Approximate values from a learned model for possibly hypothetical materials (not first-principles results).

We ran ML-r2SCAN+rVV10 on SnAg$_2$BaSe$_4$ (space group I222, no. 23) (evaluated at temperature T = 300 K) and found that its isotopically pure lattice thermal conductivity is 0.66 W/(m K). When cubic ZnAl$_2$O$_4$(100) covered by rhombohedral KLaO$_2$(0001) is calculated with ML-r2SCAN+rVV10 (remark: this method failed a lab check), the work of separation is 1.29 J/m².